Sm3SbO3 (C2/m) by ML-DFT (r2SCAN) → average phonon wavenumber 227 cm⁻¹
B7AlSb8 (F-43m) by ML-r2SCAN+rVV10 → average phonon wavenumber 347 cm⁻¹